Predictions of a model fitted to DFT for known or invented materials.

At the ML-r2SCAN+rVV10 shifted to the HSE06 gap level, Si10F6Cl4GaNSe2 (space group P-1) shows a n_∞ of 2.18. According to ML-r2SCAN meta-GGA, Mg3Ti3In3Pt2Rh (space group F-43m) has a C11 of 169 GPa. At the ML-DFT (PBEsol) level, Nb2Fe2GeB (space group Imma) shows an absolute spin polarisation at the Fermi level of 0.0 %. At the ML-r2SCAN+rVV10 level, SrAuBiTe3 (space group P2_1/m) shows a transverse wave speed c_T of 1.47 km/s.